ML estimates for real and hypothetical materials

[ML-r2SCAN+rVV10 and PBEsol+U] orthorhombic silver gallium ditelluride (AgGaTe2) [Pna2_1, #33]: static εr = 12.8
[ML-r²SCAN] tetragonal CaCuMg14O16 [P4/mmm, #123]: static εr = 11.8
[ML-r²SCAN] cubic germanium disulphide (GeS2) [Fd-3m, #227]: static εr = 15.9
[ML-r2SCAN and r2SCAN+rVV10] TlHoTe2 [R-3m]: static εr = 20.1
[ML-HSE06] monoclinic Na2CoC4 [C2/m, #12]: static εr = 9.8
[ML-HSE06] MnAlNbO5 [P-1]: static εr = 22.9
[ML-r2SCANh] LiNb3O5F6 [C2/c]: static εr = 20.6
[ML-r²SCAN] orthorhombic Sc2InIO8 [Cmmm, #65]: static εr = 14.4